Machine-learning estimates, not calculations

ML-predicted r²SCAN+rVV10 predicts that MoC(11-20) [P-6m2] with a ThTe(110) [Pm-3m] overlayer has an interfacial work of separation of 2.83 J m-2.
ML-predicted r²SCAN+rVV10 gives FePt(101) [P4/mmm] with a SrGa4(101) [I4/mmm] overlayer an interfacial work of separation of 2.91 J m-2.
ML-predicted r²SCAN+rVV10 predicts that P63/mcm Zr5Al3C(10-10) on R-3m KErS2(10-14) (remark: this method failed a lab check: work of separation) has an interfacial work of separation of 1.06 J m-2.
ML-predicted r²SCAN+rVV10 predicts that Ir(001) on TaSi2(10−11) (remark: this method has passed no lab check, and failed one on pairs that react) has an interfacial work of separation of 5.15 J m-2.
ML-predicted r²SCAN+rVV10 gives Pnma Ru2Si(001) on I-42d CuInS2(101) (remark: this method failed a lab check: work of separation) an interfacial work of separation of 1.93 J m-2.
ML-predicted r²SCAN+rVV10 gives Co2MnGe(110) [Fm-3m] with a Mo3Si(110) [Pm-3n] overlayer an interfacial work of separation of 4.73 J m-2.
ML-predicted r²SCAN+rVV10 gives MgCN2(01-12) [R-3m] with a NiSi(011) [Pnma] overlayer (remark: this method failed a lab check: work of separation) an interfacial work of separation of 0.92 J m-2.
ML-predicted r²SCAN+rVV10 predicts that TaSi2(0001) [P6422] with a Cr(110) [Im-3m] overlayer has an interfacial work of separation of 4.47 J m-2.
ML-predicted r²SCAN+rVV10 predicts that TiSi2(010) [Fddd] with a SrPd2(111) [Fd-3m] overlayer has an interfacial work of separation of 2.38 J m-2.
ML-predicted r²SCAN+rVV10 predicts that CoSi(110) [P213] with a WSi2(101) [I4/mmm] overlayer has an interfacial work of separation of 3.51 J m-2.
ML-predicted r²SCAN+rVV10 predicts that MgSe2(110) [Pa-3] with an YbPd(110) [Pm-3m] overlayer (remark: this method failed a lab check: work of separation) has an interfacial work of separation of 2.72 J m-2.
ML-predicted r²SCAN+rVV10 gives SrSn2As2(0001) [R-3m] with a PtTe2(0001) [P-3m1] overlayer an interfacial work of separation of 0.62 J m-2.